Surrogate-model predictions for known or invented materials (not first-principles results)

single-layer ZrS₂/Sn(100) interface
functional: ML-r²SCAN+rVV10
ideal work of separation (unrelaxed): 0.47 J/m^2